Neural-network predictions for possibly hypothetical materials (not simulated directly):

When Co1 Cr1 Fe2 Mn2 Sc2 [No. 162] is calculated with ML-r²SCAN, the estimated VBM–CBM gap is 0.00 eV.
We ran ML-r²SCAN on Ba3 Mg2 O9 S6 Zn10 [No. 31] (remark: without LO-TO splitting) and found that its highest-frequency Γ mode without LO–TO splitting is 647 cm⁻¹.
We ran ML-r²SCAN on a Mo1 Ti2 Zn1(010) slab [No. 65] and found that its WF is 4.42 eV.
When Cu3 O5 Zn2 [No. 1] is calculated with ML-r²SCAN (remark: without LO-TO splitting), the highest-frequency Γ mode without LO–TO splitting is 594 cm⁻¹.
When the interface between LaTa and amorphous Al2O3, with 4.5 O/nm² at the interface is calculated with ML-r²SCAN (remark: a learned potential made the glass; this method failed a lab check), the effective work function is 3.14 eV.
When Ge1 Sc1 Te3 [No. 11] is calculated with ML-r²SCAN, the unscreened plasma frequency is 2.23 eV.
We ran ML-r2SCAN+rVV10 on Fm-3m Pb(111) on P63/mmc MoTe2(0001) (remark: this method failed a lab check) and found that its separation work is 0.45 J/m².
When a Ca12 Ni2 Ta7(2-1-11) slab [No. 147] is calculated with ML-r²SCAN, the WF is 2.88 eV.
When a Mg2 Mn1 O8 V2(2-1-13) slab [No. 146] is calculated with ML-r²SCAN, the E_surf is 0.91 J/m².
We ran ML-r²SCAN on a neutral C vacancy in Pt3CTe [P-1] (C-rich) and found that its E_f is 0.55 eV.
We ran ML-r2SCAN+rVV10 with HSE06 band edges on lithium on the cadmium site (Li_Cd) in Cd1 S2 Sn1 Tl2 [No. 44] (remark: further charges may be stable) and found that its transition level ε(0/+1) measured from the VBM is 0.06 eV.
When a Ge4 Mg2 Mn3 Na12 Se18(112) slab [No. 115] (from the bulk band edges) is calculated with ML-HSE06, the ionization potential is 5.09 eV.
When the orthorhombic NiSi(001)/monoclinic YTaO4(11-1) interface is calculated with ML-r2SCAN+rVV10 with HSE06 band edges (remark: this method failed a lab check), the n-type SBH is 1.10 eV.
We ran ML-r²SCAN on Li3Ga6Ag3Mg20S32 [R32] and found that its shear modulus μ is 32.1 GPa.
When the interface between crystalline Pt3Nb and amorphous HfO2, with 2 O/nm² at the interface is calculated with ML-r²SCAN (remark: a learned potential made the glass), the work of separation W_sep without relaxation is 3.38 J/m².
We ran ML-r²SCAN on Fe1 S1 Sb1 [No. 14] and found that its estimated VBM–CBM gap is 0.80 eV.